Machine-learning estimates, not calculations

Si, Li-C pair (Li(i)–C(i)) | ML-predicted hybrid DFT (HSE06) (remark: shallow levels aren't counted) | acceptor ionization energy (0/-): 1.05 eV
monoclinic HfO2 in P21/c, Li on Hf's site next to P on Hf's site | ML-estimated hybrid DFT (HSE06) (remark: shallow levels aren't counted) | (+/0) level relative to the valence band maximum: 0.96 eV
monoclinic ZrO2 in P21/c, Be on Zr's site next to Re on Zr's site | ML-predicted hybrid DFT (HSE06) (remark: shallow levels aren't counted) | (2-/3-) level relative to the valence band maximum: 5.06 eV
C-type Y2O3, Ti-Ca pair (Ti(Y)–Ca(Y)) | ML-estimated hybrid DFT (HSE06) (remark: shallow levels aren't counted) | (-/2-) level relative to the valence band maximum: 5.27 eV
h-BN in P63/mmc, B-Ga pair (B(i)–Ga(B)) | ML-hybrid DFT (HSE06) (remark: shallow levels aren't counted) | (+/0) level relative to the valence band maximum: 2.67 eV
monoclinic Ga2O3, Co-Ni pair (Co(i)–Ni(Ga)) | ML-estimated hybrid DFT (HSE06) (remark: shallow levels aren't counted) | (2+/+) level relative to the valence band maximum: 0.7 eV
gallium phosphide (GaP), P-Be pair (P(i)–Be(Ga)) | estimated hybrid DFT (HSE06) (remark: shallow levels aren't counted) | (+/0) level relative to the valence band maximum: 0.49 eV
gallium nitride (GaN), Fe-As pair (Fe(Ga)–As(Ga)) | surrogate hybrid DFT (HSE06) (remark: shallow levels aren't counted) | (2+/+) level relative to the valence band maximum: 1.78 eV
4H-SiC, Cl-F pair (Cl(i)–F(C)) | estimated hybrid DFT (HSE06) (remark: shallow levels aren't counted) | (+/0) level relative to the valence band maximum: 2.26 eV
α-Al2O3 in R-3c, Si on Al's site next to interstitial Mn | ML-hybrid DFT (HSE06) (remark: shallow levels aren't counted) | (4+/3+) level relative to the valence band maximum: 1.33 eV
HfZrO4 in Pc, Sc on Hf's site next to Se on O's site, an ordered alloy | surrogate hybrid DFT (HSE06) (remark: shallow levels aren't counted) | (3+/+) level relative to the valence band maximum: 1.45 eV
α-SnO in P4/nmm, P on O's site next to interstitial Cl | estimated hybrid DFT (HSE06) (remark: shallow levels aren't counted) | (+/0) level relative to the valence band maximum: 0.03 eV
quartz (SiO2) in P3221, F-Be pair (F(O)–Be(Si)) | surrogate hybrid DFT (HSE06) (remark: shallow levels aren't counted) | acceptor ionization energy (0/-): 1.52 eV
cubic CeO2, Ni-Al pair (Ni(i)–Al(Ce)) | ML-hybrid DFT (HSE06) (remark: shallow levels aren't counted) | (+/0) level relative to the valence band maximum: 2.29 eV
diamond (C), F-S pair (F(i)–S(C)) | ML-estimated hybrid DFT (HSE06) (remark: shallow levels aren't counted) | acceptor ionization energy (0/-): 4.56 eV
zinc-blende Si0.5Ge0.5, Fe-vacancy pair (Fe(i)–V(Si)), long-range-ordered alloy | surrogate hybrid DFT (HSE06) (remark: shallow levels aren't counted) | acceptor ionization energy (0/-): 0.58 eV
cubic BAs in F-43m, Mo on B's site next to Si on As's site | surrogate hybrid DFT (HSE06) (remark: shallow levels aren't counted) | (2+/+) level relative to the valence band maximum: 0.66 eV
rutile GeO2, Lu-Be pair (Lu(Ge)–Be(Ge)) | ML-predicted hybrid DFT (HSE06) (remark: shallow levels aren't counted) | (2-/3-) level relative to the valence band maximum: 2.17 eV
beta-Si3N4 in P63/m, Mg on Si's site next to interstitial Na | ML-predicted hybrid DFT (HSE06) (remark: shallow levels aren't counted) | acceptor ionization energy (0/-): 0.83 eV
HfSiO4 in I41/amd, Sr on Si's site next to Y on Si's site | surrogate hybrid DFT (HSE06) (remark: shallow levels aren't counted) | (+/0) level relative to the valence band maximum: 0.93 eV
zinc oxide (ZnO), C-vacancy pair (C(i)–V(O)) | ML-estimated hybrid DFT (HSE06) (remark: shallow levels aren't counted) | (4+/2+) level relative to the valence band maximum: 0.1 eV
CuAu-type In0.5Ga0.5As, Se-Ge pair (Se(As)–Ge(In)), long-range-ordered alloy | surrogate hybrid DFT (HSE06) (remark: shallow levels aren't counted) | (2+/0) level relative to the valence band maximum: 0.56 eV
zircon (ZrSiO4), Co-Al pair (Co(i)–Al(Zr)) | surrogate hybrid DFT (HSE06) (remark: shallow levels aren't counted) | (2+/+) level relative to the valence band maximum: 1.15 eV
molybdenite (MoS2) in P63/mmc, N-P pair (N(i)–P(Mo)) | ML-hybrid DFT (HSE06) (remark: shallow levels aren't counted) | acceptor ionization energy (0/-): 1.34 eV
rutile SnO2 in P42/mnm, Zn on Sn's site next to interstitial Mn | ML-hybrid DFT (HSE06) (remark: shallow levels aren't counted) | (3+/2+) level relative to the valence band maximum: 0.24 eV
magnesium oxide (MgO), Sb-Mn pair (Sb(Mg)–Mn(Mg)) | ML-predicted hybrid DFT (HSE06) (remark: shallow levels aren't counted) | (4+/3+) level relative to the valence band maximum: 1.07 eV
hexagonal La2O3 in P-3m1, As on O's site next to Be on La's site | ML-predicted hybrid DFT (HSE06) (remark: shallow levels aren't counted) | (4+/2+) level relative to the valence band maximum: 2.13 eV
sinoite (Si2N2O), Si-Hf pair (Si(i)–Hf(Si)) | ML-predicted hybrid DFT (HSE06) (remark: shallow levels aren't counted) | (2+/+) level relative to the valence band maximum: 2.91 eV
zinc-blende ZnS in F-43m, O-Na pair (O(i)–Na(Zn)) | ML-hybrid DFT (HSE06) (remark: shallow levels aren't counted) | (+/0) level relative to the valence band maximum: 0.05 eV
2H-WSe2, Re-Lu pair (Re(W)–Lu(W)) | ML-hybrid DFT (HSE06) (remark: shallow levels aren't counted) | acceptor ionization energy (0/-): 0.33 eV
InGaZnO4 in P2/m, Ca on Zn's site next to Ca on Zn's site, an ordered alloy | ML-predicted hybrid DFT (HSE06) (remark: shallow levels aren't counted) | (+/0) level relative to the valence band maximum: 0.15 eV
aluminum nitride (AlN), Al-Ga pair (Al(i)–Ga(Al)) | surrogate hybrid DFT (HSE06) (remark: shallow levels aren't counted) | (+/-) level relative to the valence band maximum: 5.02 eV